Estimates, from a fitted model

For each compound: ML-estimated band gap energy [eV]; ML-estimated static permittivity; ML-estimated heat conductivity [W/mK]
SSeNa0.05Cu0.95, 1.13 12.6 11.0
Rb2SnI4Br2, 1.52 8.9 0.405
SrZn4PN2F9, 5.28 8.5 1.29
Ga12IrO20, 3.42 14.1 6.3
NdN0.99Sn0.01, 1.29 67 6.1
Sr5Sn2.25P0.75, 0.51 20.8 0.75
thallium(III) arsenate, 2.87 11.0 5.5
Cr0.2Pb0.8Br2, 2.27 18.0 0.460
Bi0.9Sb1.1Se3, 0.88 93 0.61
BiCuOS0.08Se0.92, 0.82 104 0.85
K2CS2O6, 5.58 5.4 1.43
Cr0.4Bi0.6SbTeSe2, 0.30 85 0.58
La0.3Y0.7H3 [Fm-3m], 2.29 20.0 3.92
BaY5H3O10, 5.22 16.3 1.85
KZnP3O9, 6.98 5.6 1.70
K2TeW3Se12, 1.43 12.3 0.90
Ba0.15Ca0.85O, 5.94 14.6 5.3
Y1.8La0.2O3, 5.74 13.1 5.8
NaTlSe2, 1.52 17.6 0.69
AgLaO2, 3.60 11.0 4.75
GaNi0.8Sn0.2BO4, 3.72 11.2 3.69
PrOYS2, 2.65 20.7 1.70
SbTeIr, 0.64 22.8 8.0
K3Ga3Si7Se20, 2.79 9.5 0.84